Surrogate-model predictions

Crystal & Symmetry & System & Functional & Remark & Result \\
\hline
HfO2 & Pca21 & As on Hf's site next to Ti on Hf's site & ML-predicted HSE06 & shallow levels aren't counted & (+2/+1) thermodynamic transition level above the valence band edge 0.48 eV \\
4H-SiC & - & Sc dopant on a Si site complexed with Be in an interstitial position (Sc_Si–Beᵢ) & ML-predicted HSE06 & shallow levels aren't counted & (+1/-1) thermodynamic transition level above the valence band edge 2.7 eV \\
wurtzite ZnO & P6₃mc, #186 & Al dopant on a Zn site complexed with Li in an interstitial position (Al_Zn–Liᵢ) & surrogate HSE06 & - & association energy (Al_Zn⁺¹ + Liᵢ⁺¹ -> (Al_Zn–Liᵢ)⁺², positive means attraction) -0.59 eV \\
beta-Si₃N₄ & - & Ga dopant on a Si site complexed with a Zn dopant on a Si site (Ga_Si–Zn_Si) & ML-estimated HSE06 & - & association energy (neutral pair from neutral constituents, positive means attraction) 0.39 eV \\
ordered Hf₀.₅Zr₀.₅O₂ & Pc, #7 & Ag dopant on a Hf site complexed with a Hf monovacancy (Ag_Hf–V_Hf), atomically ordered alloy & ML-estimated HSE06 & - & association energy (Ag_Hf⁻² + V_Hf⁻¹ -> (Ag_Hf–V_Hf)⁻³, positive means attraction) 0.88 eV \\
rutile SnO₂ & - & Mg dopant on a Sn site complexed with a Mg dopant on a Sn site (Mg_Sn–Mg_Sn) & ML-HSE06 & shallow levels aren't counted & (+1/0) thermodynamic transition level above the valence band edge 0.09 eV \\
bixbyite Y₂O₃ & - & La dopant on an Y site complexed with a N dopant on an O site (La_Y–N_O) & ML-HSE06 & - & association energy (La_Y⁰ + N_O⁻¹ -> (La_Y–N_O)⁻¹, positive means attraction) 0.09 eV \\
wurtzite AlN & P6₃mc, #186 & Hf dopant on an Al site complexed with a Mo dopant on an Al site (Hf_Al–Mo_Al) & ML-HSE06 & shallow levels aren't counted & (+4/+3) thermodynamic transition level above the valence band edge 0.33 eV \\
theta-Al₂O₃ & C2/m, #12 & Ga dopant on an Al site complexed with Cl in an interstitial position (Ga_Al–Clᵢ) & ML-predicted HSE06 & shallow levels aren't counted & (+1/0) thermodynamic transition level below the conduction band edge 4.22 eV \\
zinc-blende GaAs & F-43m & F on As's site next to interstitial C & ML-estimated HSE06 & - & association energy (F_As⁺² + Cᵢ⁰ -> (F_As–Cᵢ)⁺², positive means attraction) 1.44 eV \\
wurtzite GaN & P6₃mc, #186 & Be dopant on a Ga site complexed with a Ta dopant on a Ga site (Be_Ga–Ta_Ga) & ML-estimated HSE06 & - & association energy (Be_Ga⁻¹ + Ta_Ga⁺² -> (Be_Ga–Ta_Ga)⁺¹, positive means attraction) 1.09 eV \\
rock-salt MgO & - & Lu dopant on a Mg site complexed with a Mg monovacancy (Lu_Mg–V_Mg) & ML-HSE06 & shallow levels aren't counted & (0/-1) thermodynamic transition level above the valence band edge 0.75 eV \\
α-Ge & - & substitutional Al atom complexed with a substitutional Te atom (Al_Ge–Te_Ge) & ML-predicted HSE06 & - & association energy (EF at the CBM, positive means attraction) 0.84 eV \\
α-quartz SiO2 & P3221 & Ga on Si's site next to Se on O's site & estimated HSE06 & - & association energy (Ga_Si⁰ + Se_O⁺¹ -> (Ga_Si–Se_O)⁺¹, positive means attraction) 2.99 eV \\
GaP & F-43m & Si migration by the vacancy mechanism, zinc-blende, on P's site, paired with a vacancy of P, charge +2 & ML-estimated HSE06 & - & migration barrier 2.48 eV \\
C & Fd3̄m, #227 & substitutional Al atom complexed with Fe in an interstitial position (Al_C–Feᵢ) & ML-estimated HSE06 & - & association energy (neutral pair from neutral constituents, positive means attraction) 4.58 eV \\
rutile TiO2 & P42/mnm & Ga on Ti's site next to Sn on Ti's site & ML-estimated HSE06 & shallow levels aren't counted & (0/-1) thermodynamic transition level above the valence band edge 0.32 eV \\
ZrO₂ & P2₁/c, #14 & interstitial vanadium diffusion, monoclinic, +1 charge state & ML-predicted r²SCAN & - & migration barrier 2.71 eV \\
zinc-blende Si₀.₅Ge₀.₅ & F4̄3m, #216 & P dopant on a Si site complexed with C in an interstitial position (P_Si–Cᵢ), atomically ordered alloy & estimated HSE06 & shallow levels aren't counted & (0/-1) thermodynamic transition level below the conduction band edge 0.47 eV \\
monoclinic Ga₂O₃ & - & Sr dopant on a Ga site complexed with a Ga self-interstitial (Sr_Ga–Gaᵢ) & surrogate HSE06 & - & association energy (Sr_Ga⁻¹ + Gaᵢ⁺³ -> (Sr_Ga–Gaᵢ)⁺², positive means attraction) 1.67 eV \\
ZnGaInO₄ & P2/m, #10 & interstitial Co (Coᵢ) diffusion, ordered crystalline, +3 charge state & ML-predicted r²SCAN & - & migration barrier 1.28 eV \\
rhombohedral AlLaO₃ & - & Ga dopant on an O site complexed with a Hf dopant on a La site (Ga_O–Hf_La) & ML-HSE06 & - & association energy (Ga_O⁰ + Hf_La⁺¹ -> (Ga_O–Hf_La)⁺¹, positive means attraction) 0.91 eV \\
2H-WSe₂ & - & P dopant on a Se site complexed with Na in an interstitial position (P_Se–Naᵢ) & ML-predicted HSE06 & - & association energy (EF at the CBM, positive means attraction) 0.53 eV \\
zinc-blende CdTe & F-43m & interstitial F next to interstitial O & estimated HSE06 & shallow levels aren't counted & (0/-1) thermodynamic transition level above the valence band edge 0.36 eV \\